Estimates, from a fitted model

Columns: ML-estimated thermal conductivity κ [W/(m K)]; ML-estimated shear modulus μ [GPa]; ML-estimated formation energy [eV/atom]
YP<sub>2</sub>I<sub>4</sub> 1.15 9 -0.9
Ag<sub>2</sub>GeO<sub>3</sub> 1.15 18 -1.0
Mn<sub>2</sub>CuP<sub>4</sub>O<sub>14</sub> 4.13 40 -2.2
Si<sub>0.81</sub>Sn<sub>0.19</sub> 27.7 51 0.01
PZnBi 2.33 25 -0.13
K6Sn2Se6.2S0.8 0.73 8 -1.2
CdGe<sub>4</sub> (cadmium germanide) 11.9 31 0.07
KTe3Si 0.81 7.7 -0.55
H5V3O10 2.54 23 -1.8
RbNiSb 11.8 13 -0.34
Mg2Sn0.95Si0.05 4.87 33 -0.25
C<sub>1.8</sub>Ti<sub>1.2</sub>N<sub>4</sub> 5.7 25 -0.43
Sm6MoO12 1.86 64 -3.5
Y<sub>0.1</sub>Nd<sub>1.9</sub>SO<sub>2</sub> 5.6 59 -3.6
KEr(WO<sub>4</sub>)<sub>2</sub> 2.92 39 -2.7
Ba4SmAs12 0.76 25 -0.9